FeGe6Sb6Se3S13 is characterized by an ML-estimated electronic dielectric constant of 8.8.